Estimates, from a fitted model

# ML-estimated θ_D [K]; ML-estimated volume per atom [Å³]; ML-estimated energy of formation [eV atom⁻¹]; ML-estimated bulk modulus [GPa]
GaYbPt: 197, 19.08, -1.0, 110
Ni$_{0.833}$Mg$_{0.017}$V$_{2}$O$_{4}$ (space group C2/m): 510, 10.11, -2.3, 180
CaTi$_{3}$Sr$_{4}$ (space group Fmmm): 185, 36.1, 0.10, 22
ErMg$_{3}$Ga: 307, 22.5, -0.30, 54
PbS$_{2}$ (space group I4/mcm): 206, 23.6, -0.37, 56
CaAs$_{3}$Pt$_{5}$: 207, 17.52, -0.58, 150
Gd$_{4}$N$_{3}$: 321, 17.73, -1.5, 110
TaPtGa: 287, 17.73, -0.62, 180
HfCe0.99Y0.01InVZr: 215, 22.9, -0.29, 90
B2Pt: 404, 9.63, -0.08, 270
YbSi6Ge6: 372, 20.9, -0.10, 80
ZrAsCo: 440, 15.17, -0.9, 170
YbPt$_{2}$Ga$_{2}$C: 230, 15.59, -0.67, 160
MnAg$_{2}$GeTe$_{4}$: 156, 30.2, -0.21, 39
CePt$_{3}$B$_{0.76}$Si$_{0.24}$: 232, 16.36, -0.9, 160
Rb$_{4}$Te$_{4}$Ge: 125, 42.1, -0.9, 13
CeRh$_{6}$As$_{4}$: 305, 15.68, -0.74, 170
AlSi: 504, 18.38, 0.00, 80
Pd0.6Pt0.4: 265, 14.83, -0.02, 230
Ge$_{2}$Os: 383, 15.52, -0.10, 190
ScIn$_{2}$Al: 261, 20.7, -0.45, 71
CoMnV$_{0.97}$Ta$_{0.03}$Al: 610, 12.11, -0.34, 200
HoIr0.65GePt0.35: 284, 18.58, -1.0, 150
MnPd$_{1.4875}$Ni$_{0.2625}$P: 258, 14.00, -0.55, 140